# Estimates from a network trained on simulations for materials that may not exist (not calculations)

[ML-r2SCAN shifted to the HSE06 gap] AgYI4 [Cmcm]: coefficient of direct absorption for 589 nm light = 0.0 per μm
[ML-r2SCAN+U shifted to the HSE06 gap] Ni2Sr2O7 [C2/c, #15]: coefficient of direct absorption for 589 nm light = 0.1 per μm